Estimated by a model fitted to DFT

Compound	Space group	Case	Theory	Remark	Result
CdTe	F-43m	interstitial N atom in the 0 charge state, zinc-blende	estimated r2SCAN	-	migration barrier 0.82 eV
zinc-blende GaAs	-	Li substituting for Ga with Cu on the Ga sublattice as its nearest neighbour	ML-HSE06	shallow levels aren't counted	transition level above valence band (0/-1) 0.2 eV
silicon	-	Se occupying one Si site and one H atom in an interstitial position on neighbouring sites	ML-HSE06	-	neutral binding energy 1.68 eV
bulk 2H-MoS2	-	N_S-V_S pair	ML-HSE06	-	neutral complex dissociation energy 0.51 eV